- Ca3ZrSi2O9 (P21/c, #14), Nb substitutional on Zr (Nb_Zr), at the allowed chemical potentials that minimize its formation energy: ML-r2SCAN with HSE06 band edges (remark: further charges may be stable) defect formation energy with E_F halfway between the VBM and CBM 0.15 eV
- Ga2SiSe (I-42d, #122), Rh substitutional on Si (Rh_Si), at the allowed chemical potentials that minimize its formation energy: ML-r2SCAN with HSE06 band edges (remark: further charges may be stable) defect formation energy with E_F halfway between the VBM and CBM 2.51 eV
- HfGeO4 (I41/a, #88), interstitial Ag (Ag_i): an ML model of the study of a defect (r2SCAN, against HSE06's band edges) (remark: further charges may be stable) defect formation energy at mid-gap under the most favorable growth conditions 6.86 eV
- In2(CN2)3 (R-3c, #167), Sn substitutional on In (Sn_In): an ML model of the study of a defect (r2SCAN, against HSE06's band edges, with one trapped carrier's self-interaction removed) (remark: further charges may be stable) defect formation energy at mid-gap under the most favorable growth conditions 0.32 eV
- ZnTiO3 (R3c, #161), In substitutional on Ti (In_Ti): an ML model of the study of a defect (r2SCAN, against HSE06's band edges, with one trapped carrier's self-interaction removed) (remark: further charges may be stable) defect formation energy at mid-gap under the most favorable growth conditions 0.46 eV
- stannite-type Cu2MgSnS4, Li substitutional on Mg (Li_Mg), at the allowed chemical potentials that minimize its formation energy: ML-r2SCAN with HSE06 band edges (remark: further charges may be stable) defect formation energy with E_F halfway between the VBM and CBM 0.19 eV
- ordered Cd0.75Zn0.25Te (I-42m, #121), Al substitutional on Zn (Al_Zn), at the allowed chemical potentials that minimize its formation energy: ML-r2SCAN+rVV10 with HSE06 band edges (remark: further charges may be stable) defect formation energy with E_F halfway between the VBM and CBM -0.14 eV
- Ba2SrO3 (Immm, #71), Sc substitutional on Sr (Sc_Sr), at the allowed chemical potentials that minimize its formation energy: ML-r2SCAN with HSE06 band edges (remark: further charges may be stable) defect formation energy with E_F halfway between the VBM and CBM -0.62 eV
- SrGaTaO5 (C2/c), Li on Sr's site, in the growth that favours it most: ML-r2SCAN with HSE06 band edges (remark: further charges may be stable) defect formation energy with E_F halfway between the VBM and CBM 0.99 eV
- ZnS (F-43m, #216), N substitutional on S (N_S): an ML model of the study of a defect (r2SCAN, against HSE06's band edges) (remark: further charges may be stable) defect formation energy at mid-gap under the most favorable growth conditions 1.52 eV
- GaS (R-3m, #166), F substitutional on S (F_S), at the allowed chemical potentials that minimize its formation energy: ML-r2SCAN+rVV10 with HSE06 band edges (remark: further charges may be stable) defect formation energy with E_F halfway between the VBM and CBM 1.63 eV
- Ba2LaBiO6 (C2/m, #12), Zr substitutional on La (Zr_La), at the allowed chemical potentials that minimize its formation energy: ML-r2SCAN with HSE06 band edges (remark: further charges may be stable) defect formation energy with E_F halfway between the VBM and CBM 0.13 eV
- Cd2AsCl2 (P21/c), O on Cl's site, in the growth that favours it most: ML-r2SCAN+rVV10 with HSE06 band edges (remark: further charges may be stable) defect formation energy with E_F halfway between the VBM and CBM 0.36 eV
- C12H14N2S6 (P-1, #2), Se substitutional on S (Se_S), at the allowed chemical potentials that minimize its formation energy: ML-r2SCAN with HSE06 band edges (remark: further charges may be stable) defect formation energy with E_F halfway between the VBM and CBM 0.00 eV
- Ca4Si2O7F2 (P21/c, #14), Ni substitutional on Si (Ni_Si), at the allowed chemical potentials that minimize its formation energy: ML-r2SCAN with HSE06 band edges (remark: further charges may be stable) defect formation energy with E_F halfway between the VBM and CBM 1.27 eV
- double perovskite La2MgTiO6, Al substitutional on Ti (Al_Ti), at the allowed chemical potentials that minimize its formation energy: ML-r2SCAN with HSE06 band edges (remark: further charges may be stable) defect formation energy with E_F halfway between the VBM and CBM -0.38 eV